Predictions of a model fitted to DFT for possibly hypothetical materials.

We ran ML-r2SCAN+rVV10 on Rb2PdCl4 [P4/mmm] and found that its highest phonon frequency is 333 cm-1.
When ZnInAsO₅ [C2/m, no. 12] is calculated with ML-r2SCAN+rVV10, the highest phonon frequency is 863 cm-1.
We ran ML-DFT-r2SCAN on Al₄SbN₃ [P6₃/mmc, no. 194] and found that its highest phonon frequency is 728 cm-1.
We ran ML-r2SCAN+rVV10 on Cs₂K₂ZrO₄ [P1̄, no. 2] and found that its highest phonon frequency is 706 cm-1.
When Rb₃FeS₃ [P2₁/c, no. 14] is calculated with ML-r2SCAN+rVV10, the highest phonon frequency is 373 cm-1.
When Si₂PtC₃ [P3̄m1, no. 164] is calculated with ML-DFT-r2SCAN, the highest phonon frequency is 1013 cm-1.
We ran ML-DFT-r2SCAN on Ag2CdGeSe2S2 [C2] and found that its highest phonon frequency is 385 cm-1.
We ran ML-DFT-r2SCAN on K₈ZnNi₂H₁₄ [I4mm, no. 107] and found that its highest phonon frequency is 1665 cm-1.